Surrogate-model predictions for possibly hypothetical materials

ML-r2SCAN+rVV10 run on AlAs2KS5 (space group P1, triclinic), (111) surface finished: surface energy σ = 0.3 J/m2